# Predictions of a model fitted to DFT (not first-principles results)

## Cr1 F5 K1 Rb1 in P1
ML-r2SCAN+U results
speed of sound (longitudinal): 4.08 km/s

## O6 Pt1 Sb1 Sc1 in P312
ML-r2SCAN meta-GGA results
speed of sound (longitudinal): 6.51 km/s

## Al10 Cu2 Rh2 Ta1 in Amm2
ML-r2SCAN meta-GGA results
speed of sound (longitudinal): 6.36 km/s

## C3 In1 O4 Tb1 in Pbca
ML-r2SCAN meta-GGA results
speed of sound (longitudinal): 4.18 km/s

## As2 Mg1 Mn5 in Immm
ML-r2SCAN meta-GGA results
speed of sound (longitudinal): 4.40 km/s

## Al3 C12 Cu1 in P4/mmm
ML-r2SCAN meta-GGA results
speed of sound (longitudinal): 9.19 km/s

## V3W in Immm
ML-r2SCAN meta-GGA results
speed of sound (longitudinal): 5.27 km/s

## Gd3 P2 Sb12 Te1 Ti9 in P4mm
ML-r2SCAN+rVV10 results
speed of sound (longitudinal): 4.58 km/s

## La2Pd3NiCo2 in P3m1
ML-r2SCAN meta-GGA results
speed of sound (longitudinal): 3.97 km/s

## C4H14N12O2 in P2_1/c
ML-r2SCAN+rVV10 results
speed of sound (longitudinal): 4.58 km/s

## Al2 Ge2 La1 in I4/mmm
ML-r2SCAN meta-GGA results
speed of sound (longitudinal): 4.52 km/s

## HfAsMg in Cmcm
ML-r2SCAN meta-GGA results
speed of sound (longitudinal): 4.63 km/s

## B4 Cd1 Zr3 in P-6m2
ML-r2SCAN meta-GGA results
speed of sound (longitudinal): 6.77 km/s

## Pd1 S4 Se2 V2 in C2/m
ML-r2SCAN+rVV10 results
speed of sound (longitudinal): 3.93 km/s

## Sc3 Te4 in Cmmm
ML-r2SCAN meta-GGA results
speed of sound (longitudinal): 4.26 km/s

## Fe1 Mn1 Sb4 in Immm
ML-r2SCAN meta-GGA results
speed of sound (longitudinal): 4.18 km/s

## Ir4 Tc1 in I4/m
ML-r2SCAN meta-GGA results
speed of sound (longitudinal): 5.82 km/s

## Hf3Ti3Mn2Fe2Ru4 in R-3m
ML-r2SCAN meta-GGA results
speed of sound (longitudinal): 5.29 km/s

## O11 P6 in P-1
ML-r2SCAN+U results
speed of sound (longitudinal): 4.09 km/s

## Sr6CaSn(BiO3)6 in R-3
ML-r2SCAN meta-GGA results
speed of sound (longitudinal): 3.93 km/s

## Be1 Cd1 Mg8 S2 Te8 in P-42m
ML-r2SCAN+rVV10 results
speed of sound (longitudinal): 4.13 km/s

## Ge2 Na4 S6 Zn1 in C2
ML-r2SCAN meta-GGA results
speed of sound (longitudinal): 4.49 km/s

## Sc2 Sr1 Zn12 Zr1 in P4/mmm
ML-r2SCAN meta-GGA results
speed of sound (longitudinal): 4.45 km/s

## Rh2 Ta1 in Immm
ML-r2SCAN meta-GGA results
speed of sound (longitudinal): 5.23 km/s

## Be1 Cd2 Ga2 O6 in Ima2
ML-r2SCAN meta-GGA results
speed of sound (longitudinal): 5.89 km/s

## Cu1 Ge4 La2 Pd3 in P-4m2
ML-r2SCAN meta-GGA results
speed of sound (longitudinal): 4.51 km/s

## Zr2Ge2IrPd2Rh in I-4m2
ML-r2SCAN meta-GGA results
speed of sound (longitudinal): 4.88 km/s

## CaCuGa2Au in I-4m2
ML-r2SCAN meta-GGA results
speed of sound (longitudinal): 3.78 km/s

## C24 F24 Ge4 Mn1 N6 in P-1
ML-r2SCAN+rVV10 results
speed of sound (longitudinal): 3.21 km/s

## Ag6 Hf1 Mn1 in P4/mmm
ML-r2SCAN meta-GGA results
speed of sound (longitudinal): 3.86 km/s

## In4 Rh2 Sc3 in P-6
ML-r2SCAN meta-GGA results
speed of sound (longitudinal): 4.63 km/s

## Ag2 Co3 Dy5 S10 in Ama2
ML-r2SCAN meta-GGA results
speed of sound (longitudinal): 4.46 km/s